Estimates for ideal, clean interfaces

compound	method	remark	work of separation [J/m^2]
Pm-3m YbIn(111) on Fd-3m C(110)	ML-predicted r2SCAN+rVV10	this method failed a lab check: work of separation	2.75
film of FeB-type ZrGe(110) on cubic Ar(100)	ML-predicted r2SCAN+rVV10	this method failed a lab check: work of separation	0.14
Cmcm VB(010) on Immm Nb3B4(001)	ML-predicted r2SCAN+rVV10	-	4.81
film of orthorhombic Sb2S3(100) on tetragonal CdGeAs2(100)	ML-predicted r2SCAN+rVV10	-	0.47